Estimates, from a fitted model

For each compound: ML-estimated bulk modulus [GPa]; ML-estimated highest phonon frequency [cm⁻¹]; ML-estimated formation enthalpy per atom [eV/atom]; ML-estimated T_m [K]
AsF3 9.1 686 -2.19 299
EuB0.48Pd2.85Pt0.15 132 362 -0.69 1527
ZrAu 141 178 -0.59 1896
NiF4 (nickel tetrafluoride) 26.1 698 -1.48 502
La4S6NH4Cl 52 1693 -1.71 1280
EuTi4 66 242 0.01 1416
K2Al3Te4HS2 21.2 1064 -0.93 866
BaNa12Sn4GeS17 26.5 405 -1.12 1044
Te2Mo0.54W0.46 35.9 274 -0.22 1373
PbSbO2N 62 836 -0.79 1014
NbNi2 202 248 -0.23 1704
BaCu3S4 65 354 -0.79 1114
Mg2CaAgF7 79 548 -3.45 1203
Ge13Co4 116 285 -0.11 974
Cd2Si 63 208 0.02 854
Sr3Sb2O8 100 776 -2.54 2043